# Learned estimates of DFT results for possibly hypothetical materials

We ran ML-r²SCAN, quasi-harmonic to first order on U2RhC2 (I4/mmm) and found that its direction-averaged linear expansion coefficient αL(300 K) computed with the r2SCAN functional is 6.7 ppm/K. When V2CrAl (F-43m) is calculated with ML-r²SCAN, quasi-harmonic to first order, the direction-averaged linear expansion coefficient αL(300 K) computed with the r2SCAN functional is 9.6 ppm/K. When Fe3AlC (Pm-3m) is calculated with ML-DFT-r2SCAN, the αV/3 at 300 K is 10.3 ppm/K. When AlIn7As8 (P4/nmm) is calculated with ML-r²SCAN+rVV10, the αV/3 at 300 K is 5.0 ppm/K. We ran ML-DFT-r2SCAN on Zn3Fe3Cu6Sn2 (I4mm) and found that its αV/3 at 300 K is 18.2 ppm/K. When Au7Pt9 (I4/mmm) is calculated with ML-DFT-r2SCAN, the αV/3 at 300 K is 11.7 ppm/K. We ran ML-DFT-r2SCAN on Ni4Ge3Si (P21/m) and found that its αV/3 at 300 K is 11.4 ppm/K. We ran ML-r²SCAN, quasi-harmonic to first order on Y2SiO5 (P21/c) and found that its direction-averaged linear expansion coefficient αL(300 K) computed with the r2SCAN functional is 6.8 ppm/K. We ran ML-r²SCAN, quasi-harmonic to first order on MgTi(FeO3)2 (R-3) and found that its direction-averaged linear expansion coefficient αL(300 K) computed with the r2SCAN functional is 8.3 ppm/K. We ran ML-r²SCAN+rVV10, quasi-harmonic to first order on Cs3RbZnBi2 (C2221) and found that its direction-averaged linear expansion coefficient αL(300 K) computed with the r2SCAN functional is 30.8 ppm/K. When Dy2ZnGa2O7 (Pnnm) is calculated with ML-r²SCAN, quasi-harmonic to first order, the direction-averaged linear expansion coefficient αL(300 K) computed with the r2SCAN functional is 6.9 ppm/K. When RuPt3 (Pm-3m) is calculated with ML-DFT-r2SCAN, the αV/3 at 300 K is 9.2 ppm/K. We ran ML-r²SCAN, quasi-harmonic to first order on Mg3Rh4Al (I41/amd) and found that its direction-averaged linear expansion coefficient αL(300 K) computed with the r2SCAN functional is 10.6 ppm/K. We ran ML-r²SCAN, quasi-harmonic to first order on Ti2PN (P63/mmc) and found that its direction-averaged linear expansion coefficient αL(300 K) computed with the r2SCAN functional is 7.3 ppm/K. When La2WO6 (P-3) is calculated with ML-r²SCAN, quasi-harmonic to first order, the direction-averaged linear expansion coefficient αL(300 K) computed with the r2SCAN functional is 11.2 ppm/K. We ran ML-DFT-r2SCAN on SrNi2Rh (R3m) and found that its αV/3 at 300 K is 10.9 ppm/K.